According to an ML model of a learned potential, a-Te₀.₄₈Ga₀.₂₆Se₀.₂₆ has a ρ of 5.12 g/cm³.

According to an ML model of a learned potential, a-Mg₀.₆₁Si₀.₂₂Ti₀.₁₁Al₀.₀₆O₁.₃₆ has a ρ of 2.97 g/cm³.

According to an ML model of a learned potential, a-Te₀.₃₈Ge₀.₃₇Si₀.₁₉Se₀.₀₆ has a ρ of 4.68 g/cm³.

At the ML model of a learned potential level, a-Al₀.₅Si₀.₃₇Ta₀.₀₇Ti₀.₀₆O₁.₇₈ shows a ρ of 2.97 g/cm³.

At the ML model of a learned potential level, a-As₀.₅₁Te₀.₄₉ shows a ρ of 5.33 g/cm³.

According to an ML model of a learned potential, a-As₀.₄₂Se₀.₃₆Si₀.₁₃Te₀.₀₉ has a ρ of 4.01 g/cm³.

At the ML model of a learned potential level, a-Te₀.₄₃S₀.₂₆As₀.₁₆Si₀.₁₂Ge₀.₀₃ shows a ρ of 4.10 g/cm³.

According to an ML model of a learned potential, amorphous germanium aluminum oxynitride (Ge₀.₉₃Al₀.₀₇O₁.₃₃₃N₀.₄₂₁) has a ρ of 3.64 g/cm³.